Surrogate-model predictions (not calculations)

With an ML model of a learned potential, we obtain for amorphous Mg49Si44Ti7 oxide a density of 2.7 g/cc.